At the ML-r2SCAN+rVV10 level, melt-quenched amorphous 65ZnO·26ZrO2·9SiO2 (remark: a learned potential made the glass) shows a density of 5.21 g/cm^3.